Values estimated by a neural network for known or invented materials (not calculations)

* Pt3Sn2Sb4 (Pm): ML-r²SCAN E_form -0.46 eV per atom
* technetium dioxide (TcO2) (P42/mnm): ML-r²SCAN+U and HSE06 static dielectric constant κ 18.1